Neural-network predictions for known or invented materials

| crystal | space group | system | theory | VBM depth below vacuum [eV] |
|---|---|---|---|---|
| LiLaSe2 | Fd-3m | (100) surface | ML-r2SCAN+rVV10 | 5.18 |
| (1 1 0)-oriented cubic strontium magnesium tungstate surface | - | - | ML-r2SCAN | 5.95 |
| Li3Hg4SbS8 | P-4 | (102) surface | ML-r2SCAN | 5.88 |
| BaSiSO6 | P312 | (11-20) surface | ML-r2SCAN+rVV10 | 6.75 |
| AgCu2VO4 | C2/c | (11-1) surface | ML-r2SCAN | 5.39 |
| (0 0 1)-oriented AsHg₂P surface | P2₁2₁2₁ | - | ML-r2SCAN+rVV10 | 4.83 |
| lutetium hafnium magnesium sulfide Lu₂HfMgS₆ | Pmc2₁ | (1 1 0) face | ML-r2SCAN+rVV10 | 6.29 |
| lanthanum zirconium oxide La₂ZrO₅ | Pnma | (2 1 0) face | ML-r2SCAN | 5.91 |
| LiZnPS₄ (lithium zinc thiophosphate) | I4̄ | (1 0 1) face | ML-r2SCAN+rVV10 | 6.24 |
| K₂TiO₃ (potassium metatitanate) | Pnma | (1 0 0) face | ML-r2SCAN+rVV10 | 4.08 |
| sodium beryllium phosphide NaBe₇P₉ | Cmcm | (0 4 1) face | ML-r2SCAN+rVV10 | 4.50 |
| P4Bi3TaO12 | R-3 | (0001) surface | ML-r2SCAN | 4.00 |